# ML estimates for known or invented materials (not simulated directly)

ML-r2SCAN meta-GGA predicts that amorphous S₄₂Te₃₄Ge₂₄ (remark: a learned potential made the glass) has an εs of 12.0.
ML-r2SCAN+D3 predicts that amorphous As₅₃Te₁₉Se₁₅Ge₁₃ (remark: a learned potential made the glass) has a predicted bandgap energy with band tails omitted of 1.23 eV.
an ML model of a dielectric-dependent hybrid + SOC gives a β-Ga₁.₂₅Al₀.₇₅O₃/β-AlGa₀.₅In₀.₅O₃ heterostructure on a (2̄01) β-Al₁.₂₅In₀.₅Ga₀.₂₅O₃ substrate (remark: this method failed a lab check) a VBO (β-Al₀.₇₅Ga₁.₂₅O₃ − β-AlIn₀.₅Ga₀.₅O₃) of -0.28 eV.
ML-r2SCAN+rVV10 predicts that MgGe₅H₃O₄N₂·H₂O [P1, No. 1] has a CBM effective mass of 1.56 m_0.
an ML model of a dielectric-dependent hybrid + SOC predicts that a β-In₀.₅Al₁.₅O₃/β-Ga₁.₅In₀.₅O₃ heterostructure on a (2̄01) β-In₂O₃ substrate (remark: this method failed a lab check) has a CBO (β-In₀.₅Ga₁.₅O₃ − β-Al₁.₅In₀.₅O₃) of -1.00 eV.
ML-r2SCAN meta-GGA predicts that Ti₂FePt [P4/mmm, No. 123] has a plasma frequency of 4.77 eV.
ML-r2SCAN meta-GGA predicts that Y₂Os₃In [R3̄m, No. 166] has an average linear thermal expansion coefficient at 300 K of 8.1 ppm/K.
ML-r2SCAN meta-GGA gives Sr₃Pb₂O₇ [Cmc2₁, No. 36] a predicted Eg of 1.32 eV.
ML-r2SCAN+rVV10 gives amorphous Li₂O-ZnO-In₂O₃-SiO₂ (31.7 mol% Li₂O, 11.3 mol% SiO₂ and 9.2 mol% In₂O₃, balance ZnO) (remark: a learned potential made the glass) a mass density (ρ) of 4.37 g/cm^3.
ML-r2SCAN meta-GGA gives ordered Cs₀.₅Na₀.₅TaO₃ [P4/mbm, No. 127] a mean κ_lat at 300 K with no phonon–isotope scattering (r2SCAN phonon BTE) of 4.4 W/m·K.
ML-r2SCAN meta-GGA gives Zn at infinite dilution in bct In an E_sol relative to the pure solute element of 0.41 eV.
ML-r2SCAN with hybrid band edges gives a film of Hf₀.₈Lu₀.₂O₁.₉ on GaP (remark: a learned potential made the glass; this method failed a lab check) a CBO (Hf₀.₈Lu₀.₂O₁.₉ − GaP) of 1.54 eV.
ML-DD-RSH-CAM gives aluminum at the magnesium position in ordered Mg₀.₇₅Zn₀.₂₅Se [P4̄3m, No. 215] (remark: further charges may be stable) an E(+1/0) - E_VBM of 4.01 eV.
ML-r2SCAN with HSE06 band edges gives Cr on Zn's site in BaZnP2O7 [P-1] (in the growth that favours it most) (remark: further charges may be stable) an energy of defect formation with the Fermi level at the gap centre of 0.45 eV.
ML-r2SCAN meta-GGA gives Rb₄Pb₃F₁₀ [I4/mmm, No. 139] a predicted Eg of 3.39 eV.
ML-r2SCAN+rVV10 gives Ru2H3ClCu2N4S [C2/c] a hole effective mass mp* of 1.86 m_0.
ML-r2SCAN meta-GGA gives LaSe₂Al [P6₃/mmc, No. 194] a plasma frequency of 2.00 eV.
ML-r2SCAN meta-GGA predicts that the (2 0 1) surface plane of Ag₃GaSe₄ [C2/m, No. 12] has an electron work function of 5.42 eV.
ML-HSE06 + SOC predicts that In0.625Al0.375As0.25P0.75/Ge on GaAs(001) (remark: this method failed a lab check) has a VBO (In₀.₆₂₅Al₀.₃₇₅As₀.₂₅P₀.₇₅ − Ge) of -0.96 eV.
ML-r2SCAN+rVV10 predicts that amorphous Si68Al26B6 oxynitride with 82% N (remark: a learned potential made the glass) has a Young modulus of 224 GPa.
ML-r2SCAN+U gives the (0 0 1) surface plane of MgFeAlO₄ [P4₁22, No. 91] a surface energy of 1.61 J/m2.
ML-HSE06 hybrid DFT predicts that Zr₂Ga₃CuO₁₀ [P3̄1c, No. 163] has a static k value of 27.6.
ML-r2SCAN with HSE06's shift gives amorphous Te₄₇Ge₄₂Sb₁₁ (remark: a learned potential made the glass; this method failed a lab check) a predicted Tauc gap of 0.37 eV.
ML-r2SCAN+rVV10 gives amorphous Si₀.₇₃La₀.₂₅Al₀.₀₂O₀.₆₄N₀.₈₂ (remark: a learned potential made the glass) a Young modulus of 128 GPa.
ML-DD-r2SCANH with spin-orbit coupling gives CaCr₂S₄ [Imma, No. 74] a predicted Eg of 1.98 eV.
ML-r2SCAN meta-GGA gives MgSnSi₂O₆ [C2/c, No. 15] a shear modulus of 46.7 GPa.
ML-r2SCAN+D4 gives WTe₂ [P6₃/mmc, No. 194] a mean κ_lat at 300 K with no phonon–isotope scattering (r2SCAN phonon BTE) of 18.7 W/m·K.
ML-r2SCAN meta-GGA predicts that the (1 0 2) surface plane of ordered Mg₀.₅Cd₀.₂₅Zn₀.₂₅S [I4̄2m, No. 121] has a surface energy of 0.60 J/m2.
ML-r2SCAN+rVV10 with HSE06 band edges predicts that the 1L-SnS/Ir(110) interface (remark: this method failed a lab check) has a Schottky barrier height for electrons of 0.72 eV.
ML-HSE06 + SOC gives a GaSb/In₀.₀₆₂₅Al₀.₀₆₂₅Ga₀.₈₇₅Sb heterostructure on a (110) AlSb substrate (remark: this method failed a lab check) a VBO (GaSb − In₀.₀₆₂₅Al₀.₀₆₂₅Ga₀.₈₇₅Sb) of 0.04 eV.
ML-r2SCAN meta-GGA gives AcTiAsO2 [Cmcm] (remark: without LO-TO splitting) a highest-frequency Γ mode without LO–TO splitting of 608 1/cm.
ML-r2SCAN meta-GGA predicts that Ca₆Zn₄Bi₆Te₁₆S₃ [Pm, No. 6] has a static k value of 34.7.